# ML estimates (not simulated directly)

Ca2ScSiP (space group P4/mmm) / ML-DFT-r2SCAN / absorptive part of the interband relative permittivity at 1.25 eV 10.6
cubic Ca₄Se₃F (space group Pm3̄m, cubic) / ML-DFT-r2SCAN / absorptive part of the interband relative permittivity at 1.25 eV 1.01
hexagonal Sr₆CaLaCu₈ (space group P6̄, hexagonal) / ML-r2SCAN+rVV10 / absorptive part of the interband relative permittivity at 1.25 eV 20.1
tetragonal Mn₉V₃Cr₅Mo₁₅ (space group P4mm, tetragonal) / ML-DFT-r2SCAN / absorptive part of the interband relative permittivity at 1.25 eV 43.6